{"formula": "Si0.51B0.33Al0.16O1.755 glass", "xc": "ML-r2SCAN+rVV10", "remark": "a learned potential made the glass", "mass per unit volume [g/cm3]": 2.1}
{"formula": "BaIn2O4", "sg": "P21/c", "case": "(011) surface, from the bulk band edges", "xc": "ML-r2SCAN meta-GGA", "ionization potential [eV]": 5.3}
{"formula": "Y5Si3/SiGe (110) Schottky junction", "xc": "ML-r2SCAN with HSE06 band edges", "remark": "this method failed a lab check", "n-type Schottky barrier height [eV]": 0.5}
{"formula": "Mg3AsN", "sg": "P6_3/mmc, #194", "xc": "ML-r2SCAN meta-GGA", "B0 [GPa]": 86}
{"formula": "CaZr0.5Ge0.5O3/PbZr0.25Ge0.75O3 on SrTiO3(001)", "xc": "an ML model of a dielectric-dependent hybrid with spin–orbit coupling", "remark": "this method failed a lab check", "conduction band offset Ec(PbZr0.25Ge0.75O3) − Ec(CaZr0.5Ge0.5O3) [eV]": -2.2}
{"formula": "Y2Mn2O7", "sg": "Fd-3m", "case": "(211) surface", "xc": "ML-r2SCAN meta-GGA", "surface energy σ [J/m^2]": 1.9}
{"formula": "Ba4Sr5", "sg": "I4/mmm", "xc": "ML-r2SCAN meta-GGA", "plasma energy [eV]": 1.6}
{"formula": "Al6Ca2O11", "sg": "Pnnm, #58", "case": "Ca vacancy (V_Ca) diffusion, ion charge: 2, path: the easiest", "xc": "ML-HSE06 on a learned potential's paths", "diffusion energy barrier [eV]": 1.5}